{"compound": "barium tantalum oxide Ba4Ta2O9", "space_group": "P2_1/c", "system": "Ta vacancy defect, defect formation energy minimized over growth conditions", "method": "ML-r²SCAN with HSE06 band edges", "remark": "further charges may be stable", "E_form (EF at midgap) [eV]": 2.40}
{"compound": "Sr-Ba-Zn compound SrBaZn2", "space_group": "Amm2", "method": "ML-r²SCAN", "predicted bandgap energy [eV]": 0.00}
{"compound": "PZT 40/60 (Pb5Zr2Ti3O15)", "space_group": "Pmm2", "system": "Li at the Pb position", "method": "an ML model of the study of a defect (r²SCAN, against HSE06's band edges, with one trapped carrier's self-interaction removed)", "remark": "further charges may be stable", "formation energy of the defect with the Fermi level at mid-gap, under growth conditions that favour it [eV]": 0.14}
{"compound": "film of SrO(100) on BaZrN2(001)", "method": "ML-r²SCAN+rVV10", "remark": "this method failed a lab check", "interfacial work of separation [J/m2]": 0.62}
{"compound": "Al0.9375Ga0.0625N/In0.25Ga0.75N on GaN(0001)", "method": "ML-HSE06+SOC", "remark": "this method failed a lab check", "VBM of Al0.9375Ga0.0625N relative to In0.25Ga0.75N [eV]": -0.79}
{"compound": "W host with Zn solute at T = 650 K", "method": "ML-r²SCAN", "GB segregation free energy [eV]": -0.91}
{"compound": "Ga5 In3 P10 Sn1 Zn1", "space_group": "I-42d", "method": "ML-GW (G0W0 from r²SCAN)", "predicted bandgap energy [eV]": 1.97}
{"compound": "Cr1 O7 P2 Sr1", "space_group": "P-1", "system": "at a temperature of 300 K", "method": "ML-r²SCAN+U", "κL (isotopically pure) [W/m·K]": 2.22}
{"compound": "barium tin telluride Ba2SnTe3", "space_group": "C2/c", "method": "ML-r²SCAN+rVV10", "conduction-band effective mass [m_e]": 0.41}
{"compound": "Ba1 Co2 Gd2 O12 Pd2 Sr1", "space_group": "C2/c", "method": "ML-r²SCAN+U", "predicted bandgap energy [eV]": 0.94}
{"compound": "CdZnTe2(110) covered by WGe2", "method": "ML-r²SCAN", "interfacial energy [J/m2]": 1.34}
{"compound": "RbLiF2", "space_group": "R32", "method": "ML-r²SCAN", "effective mass of holes [m_e]": 10.1}
{"compound": "scandium (Sc)", "space_group": "Im-3m", "system": "isolated Al impurity", "method": "ML-r²SCAN", "impurity solution energy relative to its pure element [eV]": -0.95}
{"compound": "monolayer BiOBr on Al(110)", "method": "ML-r²SCAN+rVV10 with HSE06 band edges", "remark": "this method failed a lab check", "φBn [eV]": -0.51}
{"compound": "Co2AlGe", "space_group": "Fm-3m", "system": "(110) surface", "method": "ML-r²SCAN", "energy of adsorption of HCOO (r²SCAN meta-GGA) [eV]": -2.04}
{"compound": "Au1 Cu1 Fe8 Ni6 Y4", "space_group": "Cmmm", "method": "ML-r²SCAN", "free-carrier plasma frequency [eV]": 3.24}
{"compound": "amorphous Ge20Te38S42", "method": "ML-r²SCAN+rVV10", "remark": "a learned potential made the glass", "mass density [g/cm³]": 4.06}
{"compound": "InGa2AlSb4", "space_group": "P-42m", "method": "ML-r²SCAN", "remark": "without LO-TO splitting", "highest-frequency Γ mode without LO–TO splitting [cm^-1]": 309}
{"compound": "titanium trisulfide (TiS3)", "space_group": "P2_1/m", "system": "Cl at the S position", "method": "ML-DD-RSH-CAM", "remark": "further charges may be stable", "trap level Et − Ev (+/0) [eV]": 0.94}
{"compound": "As1 Nb1 O5", "space_group": "P2_12_12_1", "method": "ML-r²SCAN", "αV/3 at 300 K [10⁻⁶/K]": 7.1}
{"compound": "InGaP2(001) covered by NbAl3", "method": "ML-r²SCAN with HSE06 band edges", "remark": "this method failed a lab check", "φBn [eV]": 0.64}
{"compound": "Bi2 Se2 Te1", "space_group": "R-3", "system": "Te on the Bi site", "method": "ML-HSE", "remark": "further charges may be stable", "trap level Et − Ev (+/0) [eV]": 0.90}
{"compound": "S6 Se12 Ti19 Zr27", "space_group": "C2/m", "method": "ML-HSEsol", "E_f [eV/atom]": -0.98}
{"compound": "Al10 Li1 Mg1 O20 Zn6", "space_group": "P3m1", "method": "ML-GGA-PBEsol", "bulk modulus [GPa]": 164}